compound & space group & system & functional & remark & result \\
\hline
film of rhombohedral SrSn2As2(0001) on tetragonal Ti5Si4(001) & - & - & ML-r²SCAN+rVV10 & this method failed a lab check & work of separation 1.58 J/m² \\
monoclinic PbTi3O7(001)/cubic C(100) heterojunction & - & - & ML-r²SCAN+rVV10 with HSE06 band edges & - & barrier height for holes going from PbTi3O7 to C -1.17 eV \\
β-(AlxGa1−x)2O3 (x = 0.375)/β-(AlxGa1−x)2O3 (x = 0.625), pseudomorphic on β-Ga2O3(−201) & - & - & an ML model of a dielectric-dependent hybrid with spin–orbit coupling & this method failed a lab check & barrier height for holes going from β-Al0.75Ga1.25O3 to β-Al1.25Ga0.75O3 0.16 eV \\
As–Te glass (14 at.% As and 86 at.% Te) & - & - & ML-DFT-HSE06 & a learned potential made the glass & estimated energy gap excluding band tails 1.14 eV \\
monoclinic ScGaAl2S6 & C2/c & - & ML-DFT-r2SCAN & - & estimated bandgap energy 1.80 eV \\
rhombohedral Au4C2F & R3m & - & ML-DFT-HSE06 & - & estimated bandgap energy 0.00 eV \\
In(101) on an orthorhombic perovskite-type LaInO3(001) substrate & - & - & ML-r²SCAN+rVV10 with HSE06 band edges & - & φBn 1.37 eV \\
monolayer ZrSe2 on Cu(111) & - & - & ML-r²SCAN+rVV10 & - & unrelaxed interfacial cleavage energy 1.04 J/m² \\
rhombohedral Bi2Te3 (dibismuth tritelluride) & R-3m & - & ML-vdW-DF-cx & - & E_f -0.22 eV atom⁻¹ \\
Cu2HfS3 & C2/m & - & ML-r²SCAN+rVV10 & without LO-TO splitting & ω_max(Γ) 374 cm^-1 \\
tetragonal TlGdMo2O8 & P4/nnc & - & ML-DFT-r2SCAN & - & effective mass of a hole (m*h) 2.69 m_e \\
Ca2Ti3O8 & C2/m & interstitial H & ML-DD-RSH-CAM & further charges may be stable & (+1/0) CTL above the VBM 4.59 eV \\